Machine-learning estimates, not calculations

ML-r2SCAN+rVV10 predicts that P6/mmm ThNi2(0001) on F-43m AlP(111)B (remark: this method failed a lab check: work of separation) has a work of separation per unit area of 3.54 J m-2. ML-r2SCAN+rVV10 gives InSe(0001) [P-6m2] covered by Ni(100) [Fm-3m] (remark: this method failed a lab check: work of separation) a work of separation per unit area of 1.31 J m-2. ML-r2SCAN+rVV10 gives Pnma BaSi2O5(100) on P21/c Ba2Bi2O5(100) a work of separation per unit area of 0.52 J m-2. ML-r2SCAN+rVV10 gives CdSe(100) [F-43m] covered by PbCl2(100) [Pnma] a work of separation per unit area of 0.46 J m-2. ML-r2SCAN+rVV10 gives Ir2Si(001) [Pnma] covered by Gd2BiO2(001) [I4/mmm] a work of separation per unit area of 3.31 J m-2. ML-r2SCAN+rVV10 gives GdAlO3(001) [Pnma] covered by HfB12(110) [Fm-3m] (remark: this method failed a lab check: work of separation) a work of separation per unit area of 2.93 J m-2. ML-r2SCAN+rVV10 gives NbB(010) [Cmcm] covered by RuO2(101) [P4_2/mnm] a work of separation per unit area of 4.62 J m-2. ML-r2SCAN+rVV10 predicts that SrGa2Te4(010) [Cccm] covered by Be(0001) [P6_3/mmc] (remark: this method failed a lab check: work of separation) has a work of separation per unit area of 0.49 J m-2.